Machine-learning estimates, not calculations

With estimated HSE06, we obtain for Nb on Hf's site next to interstitial Cu in monoclinic HfO2 (space group P21/c) a pair binding energy for neutral pair from neutral constituents (positive means attraction) of 1.23 eV. Calculations on titanium substituting for silicon paired with zirconium substituting for silicon in β-Si3N4 with estimated HSE06 yield a pair binding energy for Ti_Si′ + Zr_Si′′ → (Ti_Si–Zr_Si)′′′ (positive means attraction) of -0.39 eV. Calculations on antimony substituting for gallium paired with the copper interstitial in GaAs with ML-predicted HSE06 yield a pair binding energy for Sb_Ga^•• + Cu_i^• → (Sb_Ga–Cu_i)^••• (positive means attraction) of -0.56 eV. Calculations on C on N's site next to interstitial C in wurtzite AlN (space group P63mc) with ML-HSE06 yield a pair binding energy for C_N′ + C_i^• → (C_N–C_i)^× (positive means attraction) of 2.34 eV.